Learned estimates of DFT results for possibly hypothetical materials (not simulated directly).

## Y7CuI12 in R-3
ML-r2SCAN+rVV10 results
bare intraband plasma frequency ħω_p: 1.2 eV

## monoclinic IrRu₄C (iridium ruthenium carbide) in C2/c, no. 15
ML-r²SCAN results
bare intraband plasma frequency ħω_p: 5.2 eV

## tetragonal AgCu₂GaS₄ (silver copper gallium sulfide) in I4̄2m, no. 121
ML-r2SCAN+rVV10 results
bare intraband plasma frequency ħω_p: 3.0 eV

## tetragonal Y₂Pt₃CuGa₄ intermetallic in P4̄m2, no. 115
ML-r²SCAN results
bare intraband plasma frequency ħω_p: 4.9 eV

## Sr4PtZn in P4/mmm
ML-r²SCAN results
bare intraband plasma frequency ħω_p: 2.9 eV

## tetragonal Pd₂Ni₅CoB₂ (palladium nickel cobalt boride) in P4/mbm, no. 127
ML-r²SCAN results
bare intraband plasma frequency ħω_p: 3.7 eV

## Ca3Ag2Cu9 in Immm
ML-r²SCAN results
bare intraband plasma frequency ħω_p: 5.0 eV

## tetragonal NbRh₂Pt intermetallic in P4/mmm, no. 123
ML-r²SCAN results
bare intraband plasma frequency ħω_p: 4.9 eV

## Sr3Ca2SnPdAu6 in C2/m
ML-r²SCAN results
bare intraband plasma frequency ħω_p: 3.3 eV

## hexagonal ScTa₄S₈ (scandium tantalum sulfide) in P6₃/mmc, no. 194
ML-r²SCAN results
bare intraband plasma frequency ħω_p: 2.0 eV

## tetragonal Sc₂PtSi₃ (scandium platinum silicide) in P4/m, no. 83
ML-r²SCAN results
bare intraband plasma frequency ħω_p: 2.8 eV

## orthorhombic HfAl₃Si (hafnium aluminum silicide) in Pmma, no. 51
ML-r²SCAN results
bare intraband plasma frequency ħω_p: 4.9 eV

## BaErCd4 in P6/mmm
ML-r²SCAN results
bare intraband plasma frequency ħω_p: 3.7 eV

## monoclinic Nb₂VS₆ (niobium vanadium sulfide) in C2/m, no. 12
ML-r2SCAN+rVV10 results
bare intraband plasma frequency ħω_p: 1.7 eV

## Pm4HgS2 in Cmcm
ML-r2SCAN+rVV10 results
bare intraband plasma frequency ħω_p: 2.6 eV

## orthorhombic Y₄Mg₉Co₂Ag₃ intermetallic in Fmm2, no. 42
ML-r²SCAN results
bare intraband plasma frequency ħω_p: 2.9 eV

## tetragonal Ga23 Mg36 Ru4 Sc1 Sr6 Ti1 in P4/mmm, no. 123
ML-r²SCAN results
bare intraband plasma frequency ħω_p: 2.8 eV

## Cs2PaW3O12 in R-3m
ML-r²SCAN results
bare intraband plasma frequency ħω_p: 1.8 eV

## hexagonal NiZn₇ intermetallic in P6̄m2, no. 187
ML-r²SCAN results
bare intraband plasma frequency ħω_p: 7.5 eV

## tetragonal Ba₂Cu₄ZnIn₃ intermetallic in P4̄m2, no. 115
ML-r²SCAN results
bare intraband plasma frequency ħω_p: 4.2 eV

## tetragonal Hf₅Al₄In₆Ge₅ (hafnium aluminum indium germanide) in I4̄, no. 82
ML-r²SCAN results
bare intraband plasma frequency ħω_p: 3.1 eV

## hexagonal LaPt₅ intermetallic in P6/mmm, no. 191
ML-r²SCAN results
bare intraband plasma frequency ħω_p: 5.0 eV

## tetragonal Bi1 Ge2 V2 in P4/mbm, no. 127
ML-r2SCAN+rVV10 results
bare intraband plasma frequency ħω_p: 2.4 eV

## tetragonal Fe₂Pd₃Cu intermetallic in P4/mmm, no. 123
ML-r²SCAN results
bare intraband plasma frequency ħω_p: 6.4 eV

## cubic Y₃ScS₄ (yttrium scandium sulfide) in Pm3̄n, no. 223
ML-r²SCAN results
bare intraband plasma frequency ħω_p: 6.4 eV

## orthorhombic ZrCu₂Au₂ intermetallic in Cmmm, no. 65
ML-r²SCAN results
bare intraband plasma frequency ħω_p: 5.4 eV

## Zr6Mn8Fe10Ag3C6 in I-4m2
ML-r²SCAN results
bare intraband plasma frequency ħω_p: 1.7 eV

## cubic HfPt₃Al intermetallic in Pm3̄m, no. 221
ML-r²SCAN results
bare intraband plasma frequency ħω_p: 4.1 eV

## trigonal Zr₆Ti₅Mn₃Ga₃ intermetallic in P3m1, no. 156
ML-r²SCAN results
bare intraband plasma frequency ħω_p: 1.8 eV

## orthorhombic LaAl₄Si₃ (lanthanum aluminum silicide) in Cmcm, no. 63
ML-r²SCAN results
bare intraband plasma frequency ħω_p: 4.7 eV

## Sr2IrSb6 in Amm2
ML-r²SCAN results
bare intraband plasma frequency ħω_p: 3.7 eV

## VMoCr2 in Fm-3m
ML-r²SCAN results
bare intraband plasma frequency ħω_p: 5.9 eV